| crystal | symmetry | theory | work function Φ [eV] |
|---|---|---|---|
| hexagonal Sc6RuAs2(10-10) slab | P-62m, #189 | ML-LDA | 3.35 |
| hexagonal SrLa2Y3GaRu2(21-31) slab | P-6, #174 | ML-r2SCAN | 2.80 |
| rhombohedral Hf4Ti3Sn2(0001) slab | R-3m, #166 | ML-PBEsol | 4.00 |
| tetragonal Pr5Tl3Pd5Au3(121) slab | P4/m, #83 | ML-PBEsol | 3.57 |